Surrogate-model predictions

Q: What does ML-r²SCAN+rVV10 give for I41/amd WB(001) on Fddd TiGe2(111)?
A: The ideal work of separation (W<sub>sep</sub>) is 2.55 J/m2.

Q: What does ML-r²SCAN+rVV10 give for cubic ThRh<sub>3</sub> (100) on a tetragonal Cu<sub>2</sub>CdGeSe<sub>4</sub> (001) substrate (remark: this method failed a lab check: work of separation)?
A: The ideal work of separation (W<sub>sep</sub>) is 2.91 J/m2.